{"compound": "CaZn(SeS4)2", "space_group": "No. 148", "system": "at a temperature of 300 K", "method": "ML-r²SCAN", "isotopically pure lattice thermal conductivity [W/mK]": 0.73}
{"compound": "Hf2Ga", "space_group": "P63/mmc", "system": "(20-21) surface", "method": "ML-r²SCAN", "γ_surf [J/m²]": 1.90}
{"compound": "MgCoP2O7", "space_group": "No. 14", "system": "Ni_Co defect, at the defect's most favorable μ limit", "method": "ML-r2SCAN with HSE06 band edges", "remark": "further charges may be stable", "formation energy for E_F in the middle of the band gap [eV]": 0.44}
{"compound": "In0.3125Al0.125Ga0.5625As0.25P0.75/Cd0.4375Mg0.5625S on GaAs(001)", "method": "ML-HSE06 + spin-orbit coupling", "remark": "this method failed a lab check", "conduction band step from In0.3125Al0.125Ga0.5625As0.25P0.75 to Cd0.4375Mg0.5625S [eV]": -0.29}
{"compound": "Os (10-10) on an Ar (100) substrate", "method": "ML-r2SCAN+rVV10 with HSE06 band edges", "remark": "this method failed a lab check", "φ_Bn [eV]": 4.12}
{"compound": "Al0.5Ga0.5As/GaAs0.9375P0.0625 on GaP(001)", "method": "ML-HSE06 + spin-orbit coupling", "remark": "this method failed a lab check", "valence band step from GaAs0.9375P0.0625 to Al0.5Ga0.5As [eV]": -0.26}
{"compound": "orthorhombic V (010) covered by NaInS2 (10-14)", "method": "ML-r2SCAN+rVV10 with HSE06 band edges", "valence band step from V to NaInS2 [eV]": -1.58}
{"compound": "RbCeMn2Be4Se8(120)", "space_group": "No. 82", "method": "ML-r²SCAN", "ionization potential (IP) [eV]": 4.16}
{"compound": "Si1−xGex (x = 0.625)/Si on ZnSe0.8125Te0.1875(110)", "method": "ML-HSE06 + spin-orbit coupling", "remark": "this method failed a lab check", "conduction band step from Si0.375Ge0.625 to Si [eV]": -0.28}
{"compound": "BaMnO3(011)", "space_group": "No. 20", "system": "from the bulk band edges", "method": "ML-r2SCAN+U", "ionization potential (IP) [eV]": 4.88}
{"compound": "Ni3Sn4 (100) on a SnTe (100) substrate", "method": "ML-r2SCAN+rVV10 with HSE06 band edges", "remark": "this method failed a lab check", "φ_Bn [eV]": 0.38}
{"compound": "Pb5Tc2O12(010)", "space_group": "No. 63", "method": "ML-r²SCAN", "ionization potential (IP) [eV]": 5.48}